# Estimates from a network trained on simulations for real and hypothetical materials (not simulated directly)

crystal  functional  remark  result
In0.9375Ga0.0625As0.3125P0.6875/Al0.5Ga0.5As0.3125Sb0.6875 on InP(001)  ML-HSE06 + SOC  this method failed a lab check  VBO (In0.9375Ga0.0625As0.3125P0.6875 relative to Al0.5Ga0.5As0.3125Sb0.6875) -0.64 eV
InxGa1−xP (x = 0.5)/GaP interface on a (001) GaAs substrate  ML-HSE06 + SOC  this method failed a lab check  VBO (In0.5Ga0.5P relative to GaP) -0.18 eV
In0.125Ga0.875As0.1875Sb0.8125/GaAs0.0625Sb0.9375 on GaAs(110)  ML-HSE06 + SOC  this method failed a lab check  VBO (In0.125Ga0.875As0.1875Sb0.8125 relative to GaAs0.0625Sb0.9375) -0.04 eV
AlxGa1−xAs (x = 0.125)/AlAs1−xPx (x = 0.0625) interface on a (001) In0.4375Ga0.5625P substrate  ML-HSE06 + SOC  this method failed a lab check  VBO (Al0.125Ga0.875As relative to AlAs0.9375P0.0625) 0.55 eV
Al0.1875Ga0.8125Sb/In0.625Al0.375P on In0.0625Al0.9375Sb(110)  ML-HSE06 + SOC  this method failed a lab check  VBO (Al0.1875Ga0.8125Sb relative to In0.625Al0.375P) 0.75 eV
Si1−xGex (x = 0.9375)/Si1−xGex (x = 0.125) interface on a (001) Si substrate  ML-HSE06 + SOC  this method failed a lab check  VBO (Si0.0625Ge0.9375 relative to Si0.875Ge0.125) 0.86 eV
Cd0.4375Mg0.5625S0.4375Te0.5625/GaSb interface on a (001) ZnTe substrate  ML-HSE06 + SOC  this method failed a lab check  VBO (Cd0.4375Mg0.5625S0.4375Te0.5625 relative to GaSb) -1.37 eV
In0.4375Al0.5625As0.625P0.375/InxGa1−xP (x = 0.625) interface on a (110) AlAs0.625Sb0.375 substrate  ML-HSE06 + SOC  this method failed a lab check  VBO (In0.4375Al0.5625As0.625P0.375 relative to In0.625Ga0.375P) -0.03 eV
GaAs1−xPx (x = 0.1875)/GaAs1−xSbx (x = 0.4375) interface on a (001) In0.3125Al0.6875P substrate  ML-HSE06 + SOC  this method failed a lab check  VBO (GaAs0.8125P0.1875 relative to GaAs0.5625Sb0.4375) -0.73 eV
InxGa1−xAs (x = 0.6875)/InAs1−xPx (x = 0.125) interface on a (001) InAs substrate  ML-HSE06 + SOC  this method failed a lab check  VBO (In0.6875Ga0.3125As relative to InAs0.875P0.125) 0.13 eV
CdS1−xTex (x = 0.375)/InP interface on a (001) InP substrate  ML-HSE06 + SOC  this method failed a lab check  VBO (CdS0.625Te0.375 relative to InP) 0.12 eV
GaAs1−xSbx (x = 0.1875)/In0.375Ga0.625As0.4375P0.5625 interface on a (001) GaAs substrate  ML-HSE06 + SOC  this method failed a lab check  VBO (GaAs0.8125Sb0.1875 relative to In0.375Ga0.625As0.4375P0.5625) 0.48 eV
MgSe0.75Te0.25/GaAs0.375Sb0.625 on GaSb(110)  ML-HSE06 + SOC  this method failed a lab check  VBO (MgSe0.75Te0.25 relative to GaAs0.375Sb0.625) -1.87 eV
Al0.1875Ga0.8125As/GaAs0.375P0.625 on GaAs(001)  ML-HSE06 + SOC  this method failed a lab check  VBO (Al0.1875Ga0.8125As relative to GaAs0.375P0.625) 0.06 eV
AlxGa1−xP (x = 0.8125)/ZnS interface on a (001) In0.125Al0.875As substrate  ML-HSE06 + SOC  this method failed a lab check  VBO (Al0.8125Ga0.1875P relative to ZnS) 0.59 eV
InxGa1−xP (x = 0.1875)/In0.125Al0.5Ga0.375As interface on a (110) Ge substrate  ML-HSE06 + SOC  this method failed a lab check  VBO (In0.1875Ga0.8125P relative to In0.125Al0.5Ga0.375As) -0.19 eV
MgS1−xSex (x = 0.3125)/Al0.125Ga0.875As0.9375P0.0625 interface on a (110) Ge substrate  ML-HSE06 + SOC  this method failed a lab check  VBO (MgS0.6875Se0.3125 relative to Al0.125Ga0.875As0.9375P0.0625) -2.19 eV
InxGa1−xAs (x = 0.1875)/Si interface on a (110) GaAs substrate  ML-HSE06 + SOC  this method failed a lab check  VBO (In0.1875Ga0.8125As relative to Si) 0.19 eV
AlxGa1−xN (x = 0.9375)/InxGa1−xN (x = 0.1875) interface on a (0001) GaN substrate  ML-HSE06 + SOC  this method failed a lab check  VBO (Al0.9375Ga0.0625N relative to In0.1875Ga0.8125N) -0.74 eV
InxGa1−xAs (x = 0.625)/In0.6875Al0.3125As0.875Sb0.125 interface on a (110) GaSb substrate  ML-HSE06 + SOC  this method failed a lab check  VBO (In0.625Ga0.375As relative to In0.6875Al0.3125As0.875Sb0.125) 0.07 eV
ZnO/InxGa1−xN (x = 0.25) interface on a (0001) GaN substrate  ML-HSE06 + SOC  this method failed a lab check  VBO (ZnO relative to In0.25Ga0.75N) -0.15 eV
AlxGa1−xAs (x = 0.125)/GaAs1−xPx (x = 0.4375) interface on a (001) AlAs0.8125Sb0.1875 substrate  ML-HSE06 + SOC  this method failed a lab check  VBO (Al0.125Ga0.875As relative to GaAs0.5625P0.4375) 0.02 eV
CdS/Zn0.5625Cd0.3125Mg0.125Se interface on a (001) InP substrate  ML-HSE06 + SOC  this method failed a lab check  VBO (CdS relative to Zn0.5625Cd0.3125Mg0.125Se) -0.50 eV
In0.3125Ga0.6875As0.3125Sb0.6875/InAs interface on a (001) InP substrate  ML-HSE06 + SOC  this method failed a lab check  VBO (In0.3125Ga0.6875As0.3125Sb0.6875 relative to InAs) 0.57 eV
InAs1−xSbx (x = 0.0625)/InxAl1−xAs (x = 0.1875) interface on a (001) GaSb substrate  ML-HSE06 + SOC  this method failed a lab check  VBO (InAs0.9375Sb0.0625 relative to In0.1875Al0.8125As) 0.20 eV
InxGa1−xN (x = 0.125)/AlN interface on a (0001) GaN substrate  ML-HSE06 + SOC  this method failed a lab check  VBO (In0.125Ga0.875N relative to AlN) 0.68 eV
Hg0.5625Cd0.4375S0.125Se0.875/MgSe1−xTex (x = 0.25) interface on a (001) InP substrate  ML-HSE06 + SOC  this method failed a lab check  VBO (Hg0.5625Cd0.4375S0.125Se0.875 relative to MgSe0.75Te0.25) 0.50 eV
Al0.0625Ga0.9375Sb/InAs on AlSb(110)  ML-HSE06 + SOC  this method failed a lab check  VBO (Al0.0625Ga0.9375Sb relative to InAs) 0.54 eV
InAs/Hg0.375Mg0.625S on InP(001)  ML-HSE06 + SOC  this method failed a lab check  VBO (InAs relative to Hg0.375Mg0.625S) 1.49 eV
In0.1875Ga0.8125As0.5625P0.4375/GaAs0.625P0.375 on In0.0625Al0.9375P(001)  ML-HSE06 + SOC  this method failed a lab check  VBO (In0.1875Ga0.8125As0.5625P0.4375 relative to GaAs0.625P0.375) 0.04 eV
CdSe/MgS0.9375Se0.0625 on InAs(110)  ML-HSE06 + SOC  this method failed a lab check  VBO (CdSe relative to MgS0.9375Se0.0625) 0.97 eV
InP/Hg0.125Cd0.8125Mg0.0625S0.4375Se0.5625 interface on a (001) InAs substrate  ML-HSE06 + SOC  this method failed a lab check  VBO (InP relative to Hg0.125Cd0.8125Mg0.0625S0.4375Se0.5625) 0.55 eV